Machine-learning estimates, not calculations

Calculations on Ca on the Zr sublattice directly beside a single S atom replacing O in baddeleyite (ZrO2) with ML-HSE06 yield a complex binding energy with E_F at mid-gap of 0.33 eV.
Calculations on the S-on-O substitution adjacent to Cd on the Zn sublattice in wurtzite ZnO with ML-HSE06 yield a Fermi-level-dependent binding energy at mid-gap of -0.04 eV.
Calculations on the nearest-neighbour configuration of a single C atom replacing Si and Mg substituting for Si in β-Si3N4 with surrogate HSE06 yield a charge-conserving binding energy for C_Si(0) + Mg_Si(-1) → C_Si–Mg_Si(-1) of 1.2 eV.
Calculations on Ga in place of one Al atom next to a W atom occupying an Al site in θ-Al2O3 with surrogate HSE06 (remark: shallow levels aren't counted) yield a 0/-1 ionization level above the VBM of 5.83 eV.
With surrogate HSE06, we obtain for the Al_Cd-Sc_Cd pair in sphalerite-type CdTe a binding energy for E_F pinned at the conduction band's bottom of -0.23 eV.
Calculations on the La_C–V_C complex with charge +3 in C (diamond-cubic) with ML-estimated HSE06 yield a migration enthalpy of 9.18 eV.
Calculations on the P_Ga-W_Ga pair in zinc-blende GaAs with ML-predicted HSE06 yield a binding energy (positive if they attract) (P_Ga(+2) + W_Ga(+1) → P_Ga–W_Ga(+3)) of -0.33 eV.
With ML-estimated DFT-HSE06, we obtain for the vanadium interstitial adjacent to In substituting for Y in C-type Y2O3 a binding energy (energy released on pairing) for neutral defects of 0.57 eV.
With surrogate HSE06, we obtain for chromium migration by the interstitial mechanism in AlN (space group P63mc) (wurtzite, charge +2) a migration barrier of 2.31 eV.
With ML-estimated HSE06, we obtain for S on C's site next to S on C's site in 3C-SiC (space group F-43m) a pair binding energy at total charge +2 of -0.88 eV.
Calculations on interstitial N and the Ta-on-Hf substitution side by side in Hf0.5Zr0.5O2 in hafnia's polar orthorhombic form, with Hf and Zr in alternate (001) planes with surrogate HSE06 yield a binding energy (positive if they attract) (Ta_Hf(+1) + N_i(-1) → Ta_Hf–N_i(0)) of 0.45 eV.
Calculations on a complex of a cobalt interstitial and an extra, interstitial oxygen atom in HfO2 (space group Pca21) with ML-predicted HSE06 (remark: shallow levels aren't counted) yield a thermodynamic +1/0 level above the valence band of 2 eV.